## Ag2W2O7 (silver pyrotungstate) in P-1, #2, 300 K
ML-r2SCAN results
isotopically pure lattice thermal conductivity: 1.18 W/(m K)

## MoWNb2ZrO13 in Pm, #6
ML-r²SCAN+rVV10 results
shear modulus: 49 GPa

## intermetallic LaPt4Zn in Cmmm, #65
ML-r2SCAN results
shear modulus: 65 GPa

## Hf2YK2O2N3 in Cc, #9
ML-r²SCANh results
remark: without LO-TO splitting
highest zone-center phonon frequency: 752 cm-1

## chromium molybdenum nitride CrMoN2 in P3m1, #156, neutral nitrogen vacancy defect (VN), μ_N at the N-rich limit
ML-r2SCAN results
formation energy: 1.87 eV

## amorphous Hf89La11 oxynitride with 38% N
ML-r²SCAN+rVV10 results
remark: a learned potential made the glass
formation energy: -2.95 eV/atom

## Pd4CuAs2 in P4/mmm
ML-r2SCAN results
formation energy: -0.26 eV/atom

## intermetallic La2MgAg3 in P-3m1, #164
ML-PBEsol results
phonon-limited resistivity at 300 K: 95 μΩ cm

## TiO2 (titanium(IV) oxide) in C2/m, #12, vanadium substituting for titanium, under the most favorable growth conditions for the defect
ML-r²SCAN with HSE06 band edges results
remark: further charges may be stable
formation energy with Fermi level in mid gap: -0.31 eV

## Ag3Cd2Be4B3Se12 in P-1, #2, (011) face
ML-r²SCAN+rVV10 results
ionization energy: 5.75 eV

## lithium indium oxide Li7In11O20 in C2/m, #12
ML-r²SCAN+U results
predicted band gap: 2.27 eV

## TiO2-Nb2O5 glass (molar ratio 85.1:14.9)
ML-r²SCAN+rVV10 results
remark: a learned potential made the glass
formation energy: -3.17 eV/atom

## 1L-α-In2Se3 (tetrahedral In down) on a NbN(100) electrode
ML-r²SCAN+rVV10 results
unrelaxed work of separation: 1.47 J/m²

## HfPr3P2F7 in P3121, #152
ML-r2SCAN results
static dielectric constant: 22.2

## CaBrF (calcium fluoride bromide) in P4/nmm, #129
ML-r2SCAN results
hole mass: 1.90 m_e

## Ta2Ac3Br17Cl2 in R-3c, #167
ML-HSE06 with spin-orbit coupling where it matters, over all directions results
mean electron effective mass: 4.0 m_e

## In0.0625Al0.5Ga0.4375As/In0.1875Al0.0625Ga0.75As0.25P0.75 heterojunction on a (001) AlAs0.75P0.25 substrate
ML-HSE06+SOC results
remark: this method failed a lab check
electron barrier from the first layer into the second: -0.04 eV

## 1L-GeSe on a NiSi2(110) electrode
ML-r²SCAN+rVV10 results
unrelaxed work of separation: 0.72 J/m²

## tetragonal Bi2O2Se(103) covered by cubic BaTe(100)
ML-r²SCAN+rVV10 results
remark: this method failed a lab check
work of separation: 0.65 J/m²

## rubidium terbium cadmium telluride RbTbCdTe3 in Cmcm, #63
ML-HSE06 results
electronic permittivity: 6.10

## V3Ir on amorphous Al2O3 with 4.5 O/nm² between them
ML-r2SCAN results
remark: a learned potential made the glass
unrelaxed work of separation: 2.61 J/m²

## ZnCu2SiP4 in I-42m, #121, silicon-on-zinc antisite (SiZn)
ML-HSE06 results
remark: further charges may be stable
transition level above valence band (+1/0): 0.84 eV

## intermetallic Ga4Ni3Sn2Pt3 in R3m, #160
ML-r2SCAN results
shear modulus: 46.7 GPa

## tetragonal YB4(100)/monoclinic Nb2O5(100) stack
ML-r²SCAN+rVV10 with HSE06 band edges results
remark: this method failed a lab check
electron barrier: 0.30 eV

## intermetallic Mn2CoPt10 in P-3, #147
ML-r2SCAN results
bulk modulus: 233 GPa

## Zr6Se2B in P-62m, #189
ML-r2SCAN results
formation energy: -0.87 eV/atom

## Ru2Fe2In4Se9S3 in P41, #76
ML-r²SCAN+rVV10 results
formation energy: -0.52 eV/atom

## Nb5Se2S2 in P42/n, #86
ML-r2SCAN results
shear modulus: 59 GPa

## In6MoO12 in R-3
ML-r²SCAN+rVV10 results
formation energy: -1.93 eV/atom

## Zr68Co18N8Zn6 glass
ML-r2SCAN results
remark: a learned potential made the glass
formation energy: -0.30 eV/atom

## fcc titanium, Mo in dilute solid solution
ML-r2SCAN results
heat of solution from its element: 0.35 eV

## film of cubic SiGe(110) on orthorhombic BaB2Se6(001)
ML-r²SCAN+rVV10 with HSE06 band edges results
valence offset (film less substrate): 1.24 eV